Machine-learning estimates for possibly hypothetical materials (not calculations).

ML-HSE06 + SOC run on junction between GaSb and In0.625Al0.25Ga0.125As0.5625Sb0.4375, (001) orientation, at the in-plane lattice constant of Zn0.375Cd0.25Mg0.375Se (remark: this method failed a lab check) finished: conduction band lineup (In0.625Al0.25Ga0.125As0.5625Sb0.4375 measured from GaSb) = -0.44 eV
ML-r²SCAN+rVV10 with HSE06 band edges run on Co2Al9 (101) [P21/c] contact to ZrO2 (111) [Fm-3m] (remark: this method failed a lab check) finished: electron injection barrier = 0.90 eV
ML-hybrid DFT (HSE06) run on SrSc2S4 [Cc] finished: estimated bandgap energy = 2.56 eV
ML-r²SCAN+U run on K2Ni4MoS3O17 [P-1] finished: rigidity modulus = 34.1 GPa